Estimated by a model fitted to DFT

Compound	Functional	Work of separation [J/m²]
Ga2AsP(100) [zincblende (110)] on a hexagonal GaN(11-20) substrate	estimated r2SCAN+rVV10	1.47
Ge(111) on a PdSe(100) substrate	estimated r2SCAN+rVV10	1.72